triclinic Li2Mo2Se3 [P-1, triclinic], Zn_Li center, under the most favorable growth conditions for the defect | ML-r²SCAN with HSE06 band edges (remark: further charges may be stable) | formation energy ΔE_f with the Fermi level at the center of the bandgap 0.86 eV
Ag2VO2(AsO4) [P-1], Sr on Ag's site, in the growth that favours it most | ML-r²SCAN with HSE06 band edges (remark: further charges may be stable) | formation energy ΔE_f with the Fermi level at the center of the bandgap 0.81 eV
tetragonal Sr3Ti2O7 [I4/mmm, tetragonal], Sc_Ti center | an ML model of the study of a defect (r²SCAN, against HSE06's band edges) (remark: further charges may be stable) | mid-gap defect formation energy in the most favourable chemical-potential limit 0.02 eV
Sr5In2As6 [Pbam], N on As's site, in the growth that favours it most | ML-r²SCAN+rVV10 with HSE06 band edges (remark: further charges may be stable) | formation energy ΔE_f with the Fermi level at the center of the bandgap 2.17 eV
TiSnO3 [R-3], Mg on O's site | an ML model of the study of a defect (r²SCAN+rVV10, against HSE06's band edges) (remark: further charges may be stable) | mid-gap defect formation energy in the most favourable chemical-potential limit 3.03 eV
orthorhombic Y3BiO6 [Ibca, orthorhombic], Mg_Bi center, under the most favorable growth conditions for the defect | ML-r²SCAN with HSE06 band edges (remark: further charges may be stable) | formation energy ΔE_f with the Fermi level at the center of the bandgap -0.37 eV
cubic Mn3FeS4 [P-43m, cubic], F_S center, under the most favorable growth conditions for the defect | ML-r²SCAN with HSE06 band edges (remark: further charges may be stable) | formation energy ΔE_f with the Fermi level at the center of the bandgap 1.62 eV
triclinic RbCa2(HPO4)(PO4) [P-1, triclinic], Li_Ca center, under the most favorable growth conditions for the defect | ML-r²SCAN with HSE06 band edges (remark: further charges may be stable) | formation energy ΔE_f with the Fermi level at the center of the bandgap -0.39 eV
monoclinic ScGaAl2O6 [C2/c, monoclinic], Li_Sc center, under the most favorable growth conditions for the defect | ML-r²SCAN with HSE06 band edges (remark: further charges may be stable) | formation energy ΔE_f with the Fermi level at the center of the bandgap 1.33 eV
cubic ScAuSn [F-43m, cubic], P_i center, under the most favorable growth conditions for the defect | ML-r²SCAN with HSE06 band edges (remark: further charges may be stable) | formation energy ΔE_f with the Fermi level at the center of the bandgap 2.90 eV
orthorhombic Cu2InO2(AsO4) [Cmc21, orthorhombic], O_i center, under the most favorable growth conditions for the defect | ML-r²SCAN with HSE06 band edges (remark: further charges may be stable) | formation energy ΔE_f with the Fermi level at the center of the bandgap 2.36 eV
monoclinic BaY2SnPo3Se3 [C2/c, monoclinic], Va_Y center, under the most favorable growth conditions for the defect | ML-r²SCAN with HSE06 band edges (remark: further charges may be stable) | formation energy ΔE_f with the Fermi level at the center of the bandgap 1.04 eV
orthorhombic Cu2ZnSnS4 [Pmn21, orthorhombic], Al_Sn center, under the most favorable growth conditions for the defect | ML-r²SCAN with HSE06 band edges (remark: further charges may be stable) | formation energy ΔE_f with the Fermi level at the center of the bandgap 0.32 eV
triclinic BaV8O21 [P-1, triclinic], Si_V center | an ML model of the study of a defect (r²SCAN, against HSE06's band edges) (remark: further charges may be stable) | mid-gap defect formation energy in the most favourable chemical-potential limit 2.03 eV
Cu2MgGeTe3S [Cm], Mg vacancy, in the growth that favours it most | ML-r²SCAN+rVV10 with HSE06 band edges (remark: further charges may be stable) | formation energy ΔE_f with the Fermi level at the center of the bandgap 0.64 eV
cubic Sc3TiRh4SbTe3 [P-43m, cubic], H_i center | an ML model of the study of a defect (r²SCAN+rVV10, against HSE06's band edges) (remark: further charges may be stable) | mid-gap defect formation energy in the most favourable chemical-potential limit 1.78 eV